Formula, Space group, System, Functional, Formation enthalpy [eV]
As₂O₇Pb₄, R-3m, "neutral O vacancy defect (Vac_O), O-rich", ML-r2SCAN+rVV10, 2.84